The following values are all machine-learning estimates of the named functional's results, rather than calculations or measurements. Some random noise has been added.

For the YTe (relaxed from COD 9008769)/SiGe(110) heterointerface hosting a single vanadium interstitial (remark: an idealized interface), ML-predicted r2SCAN gives the dopant segregation energy (best interface site relative to the semiconductor interior, negative if the interface is preferred) as -1.6 eV.
For the binding energy of the added interstitial for a vacancy with one Sn on neighbouring lattice sites in diamond cubic Si (Fd-3m) after capturing an interstitial Li atom (remark: all defects neutral), the ML-predicted HSE06 value is about 1.48 eV.
Using ML-predicted r2SCAN, we find that the separation energy per unit area (after relaxation, impurity kept on the side that minimizes the energy) for Pb(111) in contact with molybdenum disilicide-type MoSi2(001) across an interface containing H at a dose of 1.3e15 cm^-2 (remark: not checked against measurements) is about 0.2 J/m².
For the segregation energy (best interface site versus semiconductor bulk, negative values favour pile-up) for the C-on-Si substitution located at the Si(110)/Ca boundary (remark: an idealized interface), the ML-predicted r2SCAN value is -1.1 eV.
At the ML-predicted r2SCAN level, the dopant segregation energy (positive if the dopant prefers the semiconductor interior to every interface site) for N at a site normally held by Si at an interface site in the Pt2Ge/Si(001) stack (remark: an idealized interface) is -1.55 eV.
Question: For an extra Zr atom on the monolayer and one H atom in place of a host Se atom side by side in monolayer WSe2, what is the association energy (energy released on pairing, with all species neutral) in ML-predicted HSE06? Answer: 2.6 eV.
The ML-predicted r2SCAN result for the relaxed work of adhesion of Pd(111)/rutile-type RuO2(100) with N at a dose of 1.0e15 cm^-2 between film and substrate (remark: not checked against measurements) is 0.4 J/m².
Result for a complex of Ti in an interstitial position and Au in an interstitial position in 2H-tungsten disulphide, ML-predicted HSE06 level, binding energy (positive if they attract) (between neutral defects): 0.5 eV.
We consider rutile-type IrO2(100) coated with AgMg(110), with 5.9 H atoms per square nanometre at the boundary (remark: not checked against measurements), for which the ML-predicted r2SCAN relaxed work of separation (impurity left on the energetically preferred surface) is 2.6 J/m².
As for a single Mo interstitial held at a vacancy with two Sn on neighbouring lattice sites in diamond-cubic germanium (Fd-3m, cubic) (remark: all defects neutral), the incremental interstitial binding energy with ML-predicted HSE06 comes out at about 2.0 eV.
The entry for a complex of platinum substituting for silicon and the hydrogen interstitial (Pt<sub>Si</sub>–H<sub>i</sub>) in zinc blende SiGe (ordered alloy phase) records the ML-predicted HSE06 binding energy (positive if they attract) (between neutral defects) as 1.98 eV.
ML-predicted r2SCAN+rVV10 relaxed separation energy per unit area for the Os(0001)/B-terminated aluminium diboride-type ScB2(0001) interface with S at 1/4 monolayer coverage (remark: this method has passed no lab check, and failed one on pairs that react): about 1.9 J/m².
[ML-predicted HSE06] The pairing energy (neutral defects, > 0 is attractive) for Ba$_{Al}$–O$_{i}$ in θ-alumina is 0.83 eV.
The value we adopt for the ML-predicted r2SCAN+rVV10 film-substrate work of separation (including relaxation, with the impurity remaining on the surface where it is more stable) of an interface holding C impurities at 4.8e14 cm⁻² between Sb(0001) and B-terminated aluminium diboride-type ZrB2(0001) (remark: this method has passed no lab check, and failed one on pairs that react) is about 0.3 J/m².
Density functional theory with ML-predicted r2SCAN puts the segregation energy (negative when the best interface site is more stable than a site inside the semiconductor) for one Mg atom in place of a host Si atom at the Si(110) face beneath a layer of SrSi (remark: an idealized interface) at -2.64 eV.
In the ML-predicted r2SCAN description of one vanadium atom in an interstitial position at the interface that SiGe(110) forms with PdSi (remark: an idealized interface), the interfacial segregation energy is -1.8 eV.
